Approximate values from a learned model for possibly hypothetical materials (not simulated directly):

Task: estimate the ML-DFT-HSE06 result for a copper interstitial defect in ScVO2(SeO3)2 [No. 14] (remark: further charges may be stable).
Answer: ε(+1/0) − E_v 2.61 eV

Q: What does ML-DFT-HSE06 give for silver incorporated on the calcium sublattice in CaWO4 [No. 88] (remark: further charges may be stable)?
A: The ε(+1/0) − E_v is 0.68 eV.

Q: What does ML-DFT-HSE06 give for nitrogen incorporated on the sulfur sublattice in Sr5SeS4 [No. 12] (remark: further charges may be stable)?
A: The ε(+1/0) − E_v is 0.69 eV.

Q: What does ML-r2SCAN with HSE06 band edges give for N on O's site in LiOsO2 [P63/mmc] (remark: further charges may be stable)?
A: The ε(+1/0) − E_v is 0.35 eV.